* amorphous As20Se71S9: ML-r2SCAN with HSE06's shift (remark: a learned potential made the glass; this method failed a lab check) estimated Tauc gap 1.54 eV
* MnFrF₃ in No. 63: ML-hybrid DFT (HSE06) estimated band gap 4.73 eV